{"compound": "indium(101)–α-silicon nitride-structured silicon nitride (0001) interface", "method": "ML-r2SCAN+rVV10", "remark": "this method failed a lab check", "work of separation [J/m²]": 0.99}